CuZn(110)/ZnGa2O4(001) interface / ML-r2SCAN+rVV10 with HSE06 band edges / n-type Schottky barrier height 1.11 eV
CoAl(110)/ZnTiO3(10−14) interface / ML-r2SCAN+rVV10 with HSE06 band edges / n-type Schottky barrier height 1.24 eV
Bi(0001)/YAlO3(001) interface / ML-r2SCAN+rVV10 with HSE06 band edges / n-type Schottky barrier height 3.82 eV
Ga(010) on YPO4(100) (zircon structure) / ML-r2SCAN+rVV10 with HSE06 band edges / n-type Schottky barrier height 3.48 eV
Ta(110) on NaTaO3(010) (orthorhombic perovskite structure) / ML-r2SCAN+rVV10 with HSE06 band edges / n-type Schottky barrier height 0.01 eV
TiN(001)/corundum-structured Al2O3(0001) interface / ML-r2SCAN+rVV10 with HSE06 band edges / n-type Schottky barrier height 3.69 eV
Mo(110)/Sn-terminated SrSnO3(010) interface / ML-r2SCAN+rVV10 with HSE06 band edges / n-type Schottky barrier height 0.22 eV
Sn(100)/BaO(001) interface / ML-r2SCAN+rVV10 with HSE06 band edges / n-type Schottky barrier height 0.98 eV
CuPd(110)/NaTaO3(010) interface / ML-r2SCAN+rVV10 with HSE06 band edges / n-type Schottky barrier height 0.79 eV
Tl(0001)/CaTiO3(001) interface / ML-r2SCAN+rVV10 with HSE06 band edges / n-type Schottky barrier height 0.26 eV
Rh(001)/diamond-structured C(110) interface / ML-r2SCAN+rVV10 with HSE06 band edges / n-type Schottky barrier height 4.10 eV
Rh(111)/MgF2(100) interface / ML-r2SCAN+rVV10 with HSE06 band edges / n-type Schottky barrier height 3.15 eV